| Compound | Symmetry | Case | Theory | Remark | Result |
|---|---|---|---|---|---|
| Hf4Zn3Ru (104) surface | P4/mmm, no. 123 | - | ML-RPBE | - | nitrogen adsorption energy calculated with the RPBE functional -2.17 eV |
| NiSi2 | P4/mmm | (001) surface | ML-r2SCAN | - | E_vac − EF 4.88 eV |
| 1L arsenene/iridium(110) interface | - | - | ML-r²SCAN+rVV10 with HSE06 band edges | this method failed a lab check | n-type SBH 0.93 eV |
| gallium arsenide/Ga0.75Al0.25As heterojunction, strained to ZnSe (001) | - | - | ML-HSE06 + SOC | this method failed a lab check | barrier height for holes going from GaAs to Al0.25Ga0.75As 0.15 eV |
| Ir3Ge2 (10-14) surface | R-3c, no. 167 | - | ML-r2SCAN | - | E_vac − EF 4.94 eV |
| Pt17Ge9 | Amm2, no. 38 | - | ML-r2SCAN | - | intrinsic resistivity at 300 K 56 μΩ cm |
| β-In0.25Ga1.75O3/β-Al1.25In0.5Ga0.25O3 on β-Al0.75Ga1.25O3(001) | - | - | an ML model of a dielectric-dependent hybrid + SOC | this method failed a lab check | barrier height for holes going from β-In0.25Ga1.75O3 to β-Al1.25In0.5Ga0.25O3 0.09 eV |
| Sc5Pb3O (11-20) surface | P63/mcm, no. 193 | - | ML-r2SCAN | - | E_vac − EF 4.04 eV |
| Ti5BSb2 | I4/mcm | (101) surface | ML-r2SCAN | - | E_vac − EF 3.81 eV |
| NaLiNb2O4 | Aem2 | - | ML-HSE06 | - | estimated energy gap 2.24 eV |
| Al2InF9 | P-3m1, no. 164 | - | ML-r²SCAN+U and HSE06 | - | static k value 4.87 |
| Ge0.14Sb0.54Se0.32 glass | - | - | ML-r²SCAN+rVV10 | a learned potential made the glass | formation energy relative to the pure elements -0.01 eV atom⁻¹ |
| RbK2Ag3As2 | R-3m, no. 166 | - | ML-r2SCAN | - | estimated energy gap 1.39 eV |
| 1L gallium(II) sulfide/iridium(110) interface | - | - | ML-r²SCAN+rVV10 | - | Wad (unrelaxed) 1.43 J m-2 |
| Au3Be/a-Al2O3 interface, with 2 interfacial O atoms per nm² | - | - | ML-r2SCAN | a learned potential made the glass; this method failed a lab check | WF_eff 4.92 eV |
| Sr3BiRhO6 | R-3c, no. 167 | - | ML-r2SCAN | without LO-TO splitting | maximum zone-center phonon frequency (no LO-TO splitting) 557 1/cm |
| Sr2AuSn | P21/m, no. 11 | - | ML-r²SCAN+rVV10 | - | enthalpy of formation -0.75 eV atom⁻¹ |
| AgZnAlTe3 | Cm | Si on Al's site | ML-r²SCAN+rVV10 with HSE06 band edges | further charges may be stable | donor level (+1/0) above Ev 0.82 eV |
| magnesium sulfide (100)/Ba3As14(010) stack | - | - | ML-r²SCAN+rVV10 with HSE06 band edges | - | barrier height for holes going from MgS to Ba3As14 -0.65 eV |
| Hf2Pd2InAs (001) surface | I-42d, no. 122 | from the bulk band edges | ML-HSE06 | - | IP 4.42 eV |
| Ba6PbO8 | Fm-3m | - | ML-r2SCAN | - | effective mass of a hole (m*h) 1.64 m_0 |
| Al0.71Mg0.18Si0.11O1.465 glass | - | - | ML-r2SCAN | a learned potential made the glass | estimated band gap including tail states 4.03 eV |
| Pr2Sc2Mo3WN12 | C2/c, no. 15 | - | ML-r²SCANh | - | enthalpy of formation -1.07 eV atom⁻¹ |
| LiAl6Si | R-3m, no. 166 | - | ML-r2SCAN | - | plasma frequency ωp 8.06 eV |